monoclinic Mg2Al5 [C2/c], (1 1 -1)-oriented surface; ML-r2SCAN; ΔE_H* (r2SCAN) -0.12 eV
Na2TlInF8 [Pnma]; ML-r2SCAN; effective mass (holes) 7.7 mₑ
glassy Ga32Se68; an ML model of a learned potential; specific mass 4.46 g/cm3
Ba2TiO4 [P21/c], Bi on O's site, in the growth that favours it most; ML-r²SCAN with HSE06 band edges (remark: further charges may be stable); formation energy (EF = Eg/2) 2.70 eV